Machine-learning estimates, not calculations

{"compound": "α-quartz SiO2", "system": "beryllium atom at an interstitial site paired with a F_i interstitial", "method": "ML-predicted HSE06", "energy lowering upon pairing, Be_i(0) + F_i(-1) → Be_i–F_i(-1) [eV]": 0.5}
{"compound": "m-HfO2", "system": "N_O-P_O pair", "method": "ML-predicted HSE06", "energy lowering upon pairing, N_O(-1) + P_O(+5) → N_O–P_O(+4) [eV]": 3.17}
{"compound": "Al2O3", "system": "Si interstitial carrying total charge -2, θ-phase", "method": "surrogate r2SCAN", "energy barrier for diffusion (excluding formation) [eV]": 0.72}
{"compound": "Hf0.5Zr0.5O2 in hafnia's polar orthorhombic form, with Hf and Zr in alternate (001) planes", "system": "C_O-Li_Hf complex", "method": "ML-HSE06", "remark": "shallow levels aren't counted", "ε(+3/+1) referenced to the valence band edge [eV]": 2.81}
{"compound": "4H-SiC", "space_group": "P63mc", "system": "complex of Bi at a site normally held by C and the Al_Si substitutional defect at nearest-neighbour separation", "method": "surrogate HSE06", "binding energy (positive if they attract) (Fermi level at the conduction band's bottom) [eV]": -0.19}
{"compound": "Cu2O", "system": "+3 state of W_int, cuprite", "method": "surrogate HSE06", "migration barrier [eV]": 1.04}
{"compound": "wurtzite GaN", "space_group": "P63mc", "system": "nearest-neighbour pair of W occupying one Ga site and an extra H atom between lattice sites", "method": "ML-HSE06", "remark": "shallow levels aren't counted", "distance of the +2/+1 level below the conduction band [eV]": 1.28}
{"compound": "YF3", "space_group": "Pnma", "system": "Cu(i) in charge state +2, orthorhombic", "method": "estimated r2SCAN", "migration barrier [eV]": 1.61}
{"compound": "monoclinic Ga2O3", "system": "N_O-O_i complex", "method": "ML-estimated HSE06", "remark": "shallow levels aren't counted", "0/-1 charge-state transition energy above the VBM [eV]": 2.54}
{"compound": "bulk hexagonal BN", "system": "Ag at a B site next to an O_N substitution", "method": "surrogate HSE06", "neutral binding energy [eV]": 6.54}
{"compound": "diamond-cubic Ge", "system": "As occupying one Ge site and an interstitial Li atom side by side", "method": "ML-predicted HSE06", "remark": "shallow levels aren't counted", "ε(+2/0) above the valence band maximum [eV]": 0.56}
{"compound": "zinc-blende GaP", "system": "Li on Ga's site next to interstitial Mn", "method": "ML-HSE06", "remark": "shallow levels aren't counted", "ε(0/-1) referenced to the valence band edge [eV]": 1.32}
{"compound": "zinc-blende ZnS", "system": "substitutional Se on the S sublattice paired with interstitial F", "method": "ML-HSE06", "fixed-charge binding energy (q = -1) [eV]": 0.11}
{"compound": "zinc-blende GaAs", "system": "substitutional nitrogen on the arsenic sublattice paired with titanium in place of one gallium atom", "method": "ML-HSE06", "remark": "shallow levels aren't counted", "location of ε(+1/0) above the valence band edge [eV]": 0.4}
{"compound": "BeO", "space_group": "P63mc", "system": "Be-site Fe with an adjacent Be vacancy in charge state 0, wurtzite", "method": "ML-predicted HSE06", "rate-limiting migration barrier [eV]": 2.36}
{"compound": "zinc-blende GaSb", "system": "germanium substituting for gallium next to rhenium in place of one gallium atom", "method": "ML-predicted HSE06", "binding energy (positive if they attract) (Ge_Ga(+1) + Re_Ga(+1) → Ge_Ga–Re_Ga(+2)) [eV]": -0.16}
{"compound": "fluorite CeO2", "system": "Na atom occupying a Ce site paired with an extra, interstitial Be atom", "method": "ML-HSE06", "complex binding energy, Na_Ce(-3) + Be_i(+2) → Na_Ce–Be_i(-1) [eV]": 1.78}
{"compound": "β-Si3N4", "space_group": "P63/m", "system": "Zn on Si's site next to interstitial Cr", "method": "surrogate HSE06", "remark": "shallow levels aren't counted", "distance of the 0/-1 level below the conduction band [eV]": 3.06}
{"compound": "MgO", "system": "0 state of interstitial Ti atoms, rock-salt", "method": "ML-predicted HSE06", "hopping barrier for long-range diffusion [eV]": 0.63}
{"compound": "rutile GeO2", "system": "B interstitial, q = +3", "method": "surrogate r2SCAN", "hopping barrier for long-range diffusion [eV]": 1.04}
{"compound": "silicon", "system": "interstitial Co atom in the first coordination shell of the Cl interstitial", "method": "ML-HSE06", "association energy for Cl_i(+1) + Co_i(+1) → Cl_i–Co_i(+2) [eV]": 0.01}
{"compound": "m-ZrO2", "system": "C at an O site beside As on the Zr site", "method": "ML-estimated HSE06", "remark": "shallow levels aren't counted", "-3/-5 level, VBM-referenced [eV]": 5.15}
{"compound": "cubic Y2O3", "system": "Mg on the Y site beside Ge substituting for Y", "method": "ML-estimated HSE06", "neutral complex dissociation energy [eV]": 3.84}
{"compound": "InGaZnO4", "space_group": "P2/m", "system": "Mn_In-V_O complex, an ordered alloy", "method": "ML-HSE06", "remark": "shallow levels aren't counted", "E(+3/+2) − E_VBM [eV]": 0.2}
{"compound": "ZrSiO4", "space_group": "I41/amd", "system": "migration of interstitial Pt, zircon-type, charge 0", "method": "ML-estimated HSE06", "energy barrier for diffusion (excluding formation) [eV]": 0.63}
{"compound": "Y3Al5O12", "space_group": "Ia-3d", "system": "+2 state of Cd interstitial, garnet", "method": "ML-estimated r2SCAN", "migration barrier [eV]": 0.66}
{"compound": "rhombohedral AlLaO3", "space_group": "R-3c", "system": "interstitial vanadium diffusion, +5 charge state", "method": "ML-DFT (r2SCAN)", "migration barrier [eV]": 2.7}
{"compound": "zinc-blende AlAs", "system": "single Cl atom replacing As immediately neighbouring the Co interstitial", "method": "surrogate HSE06", "remark": "shallow levels aren't counted", "transition level above valence band (+1/0) [eV]": 1.86}
{"compound": "CdTe", "space_group": "F-43m", "system": "Sn_i [+2], zinc-blende", "method": "estimated r2SCAN", "diffusion barrier [eV]": 0.85}
{"compound": "diamond (C)", "system": "extra, interstitial Li atom beside a Co interstitial", "method": "estimated HSE06", "remark": "shallow levels aren't counted", "E_C − ε(+1/0) [eV]": 2.17}
{"compound": "In2O3", "space_group": "Ia-3", "system": "Co_i(+1), bixbyite", "method": "ML-estimated HSE06", "rate-limiting migration barrier [eV]": 0.89}
{"compound": "orthorhombic Si2N2O", "system": "P on O's site next to Ta on Si's site", "method": "estimated HSE06", "remark": "shallow levels aren't counted", "ε(0/-1) measured down from the conduction band edge [eV]": 1.44}